{"compound": "TiRu (100) (Pm-3m) on top of iron rhodium (110) (Pm-3m)", "method": "ML-r2SCAN+rVV10", "remark": "this method failed a lab check", "work per unit area to separate the interface into two free surfaces [J/m2]": 4.58}
{"compound": "copper (100) (Fm-3m) on top of indium phosphide (110) (F-43m)", "method": "ML-r2SCAN+rVV10", "remark": "this method failed a lab check", "work per unit area to separate the interface into two free surfaces [J/m2]": 1.82}
{"compound": "Ca2PI (10-14) (R-3m) on top of indium phosphide (100) (F-43m)", "method": "ML-r2SCAN+rVV10", "remark": "this method failed a lab check", "work per unit area to separate the interface into two free surfaces [J/m2]": 0.97}
{"compound": "erbium (10-10) (P63/mmc) on top of gold (100) (Fm-3m)", "method": "ML-r2SCAN+rVV10", "remark": "this method failed a lab check", "work per unit area to separate the interface into two free surfaces [J/m2]": 4.10}